Ir(001) in contact with IrO2(101) by ML-r2SCAN+rVV10 (remark: this method failed a lab check) => work of adhesion (at most twice the metal's surface energy) 3.43 J/m²
Co(0001) on MgO(001) (rock salt structure) by ML-r2SCAN+rVV10 (remark: this method failed a lab check) => work of adhesion (at most twice the metal's surface energy) 0.85 J/m²
Pt(001) on Li2O(111) (antifluorite structure) by ML-r2SCAN+rVV10 (remark: this method failed a lab check) => work of adhesion (at most twice the metal's surface energy) 1.05 J/m²
Ag(001) in contact with ReB2(11−20) by ML-r2SCAN+rVV10 (remark: this method failed a lab check) => work of adhesion (at most twice the metal's surface energy) 2.62 J/m²
Pb(111) on YSi(010) (CrB structure) by ML-r2SCAN+rVV10 (remark: this method failed a lab check) => work of adhesion (at most twice the metal's surface energy) 0.92 J/m²
Ta(110) in contact with PbWO4(101) by ML-r2SCAN+rVV10 (remark: this method failed a lab check) => work of adhesion (at most twice the metal's surface energy) 1.26 J/m²
Ce(111) in contact with NaCl(001) by ML-r2SCAN+rVV10 (remark: this method failed a lab check) => work of adhesion (at most twice the metal's surface energy) 0.410 J/m²
Pt3Sn(111) in contact with Mo-terminated MoC(0001) by ML-r2SCAN+rVV10 (remark: this method failed a lab check) => work of adhesion (at most twice the metal's surface energy) 3.45 J/m²
Bi(0001) in contact with CaF2(110) by ML-r2SCAN+rVV10 (remark: this method failed a lab check) => work of adhesion (at most twice the metal's surface energy) 0.258 J/m²
CuPd(110) in contact with YVO4(110) by ML-r2SCAN+rVV10 (remark: this method failed a lab check) => work of adhesion (at most twice the metal's surface energy) 0.83 J/m²
W(110) in contact with Bi2O3(−101) by ML-r2SCAN+rVV10 (remark: this method failed a lab check) => work of adhesion (at most twice the metal's surface energy) 1.81 J/m²
La(001) in contact with PbF2(111) by ML-r2SCAN+rVV10 (remark: this method failed a lab check) => work of adhesion (at most twice the metal's surface energy) 1.25 J/m²